Na₂Nb₄O₁₁ in Cc
functional: ML-r²SCAN shifted to the HSE06 gap
n(589 nm): 2.24

MnRuF₆ in R3̄
functional: ML-r²SCAN shifted to the HSE06 gap
n(589 nm): 1.96

lithium vanadium disulfide (LiVS₂) in R3̄m
functional: an ML model of an independent-particle absorption spectrum (r²SCAN+rVV10, shifted to HSE06's gap)
n(589 nm): 3.06

AcAlH₄ in C2/c
functional: ML-r²SCAN shifted to the HSE06 gap + spin-orbit coupling
n(589 nm): 3.11

Na₅Tb₄Si₄O₁₆F in I4̄
functional: ML-r²SCAN shifted to the HSE06 gap
n(589 nm): 1.71

FrRbScTl₆Cl₁₁ in P2₁
functional: ML-r²SCAN+rVV10 shifted to the HSE06 gap
n(589 nm): 1.97

Rb2CsGaBi2 in Ibam
functional: ML-r²SCAN+rVV10 shifted to the HSE06 gap
n(589 nm): 3.19

CsZnTiOF₅ in Imma
functional: ML-r²SCAN shifted to the HSE06 gap
n(589 nm): 1.66

K5SiAs3 in Pnma
functional: ML-r²SCAN+rVV10 shifted to the HSE06 gap
n(589 nm): 3.13

AlVMoO₇ in P1̄
functional: ML-r²SCAN shifted to the HSE06 gap
n(589 nm): 2.05

KGd(SO4)2 in P-1
functional: ML-r²SCAN+U shifted to the HSE06 gap
n(589 nm): 1.63

SrVO₂ in P2₁/c
functional: ML-r²SCAN shifted to the HSE06 gap
n(589 nm): 2.43

CdAlVO₄ in P4₁22
functional: ML-r²SCAN+U shifted to the HSE06 gap
n(589 nm): 2.03

La₄ReNO₇ in Cmcm
functional: ML-r²SCAN shifted to the HSE06 gap
n(589 nm): 2.35

CuC₁₀N₂H₈I₂Br₂ in P1̄
functional: ML-r²SCAN+rVV10 shifted to the HSE06 gap
n(589 nm): 1.98

Cs₃AcTa₂O₈ in P3̄m1
functional: ML-r²SCAN shifted to the HSE06 gap
n(589 nm): 1.79